Machine-learning estimates for known or invented materials (not simulated directly).

When monoclinic SrCa₄AlTlF₁₄ (P2/m, No. 10) is calculated with ML-DFT (r2SCAN), the conduction-band effective mass is 1.42 m_e.
We ran ML-DFT (r2SCAN) on InGe6Pt6 (R3) and found that its ΔHf is -0.36 eV/atom.
We ran ML-r2SCAN+rVV10 on monoclinic Hf₅Pt₇O₂₄ (P2, No. 3) and found that its predicted E_gap is 1.41 eV.
We ran ML-r2SCAN+rVV10 on Bi(0001)/MoN(101̄1) (δ-MoN structure) (remark: this method failed a lab check) and found that its ideal work of separation is 1.29 J/m2.